Estimates for ideal, clean interfaces

formula & functional & remark & W_sep [J/m^2] \\
\hline
HfTe5(010) [Cmcm] grown on Pt(110) [Fm-3m] & ML-predicted r2SCAN+rVV10 & - & 1.83 \\
LaRh(010) [Cmcm] grown on InGaZnO4(11-20) [R3m] & ML-predicted r2SCAN+rVV10 & this method failed a lab check: work of separation & 2.66 \\